{"compound": "amorphous TiO2–SiO2 (50 mol% TiO2, 50 mol% SiO2)", "method": "ML-r2SCAN", "remark": "a learned potential made the glass", "estimated Eg including tail states [eV]": 3.15}
{"compound": "C5H7I2FN2O", "space_group": "P21/c", "method": "ML-HSE06", "estimated E_gap [eV]": 3.09}
{"compound": "monolayer MoSSe (Se side down) on Hf(10-10)", "method": "ML-r²SCAN+rVV10 with HSE06 band edges", "remark": "this method failed a lab check", "Schottky barrier Φn [eV]": 0.87}
{"compound": "amorphous Y2O3–TiO2–SiO2 (37 mol% Y2O3, 34.2 mol% TiO2, 28.8 mol% SiO2)", "method": "ML-r²SCAN+rVV10", "remark": "a learned potential made the glass", "mass per unit volume [g cm⁻³]": 4.40}